formula	symmetry	case	theory	result
Zn3CuFe8O16	P-4m2	at 300 K	ML-r²SCAN+U	lattice thermal conductivity 14.9 W/(m K)
monoclinic MoPb$_{3}$O$_{5}$	Cc, No. 9	-	ML-DFT-HSE06	lead of parallel spins over the best other order -4 meV per magnetic atom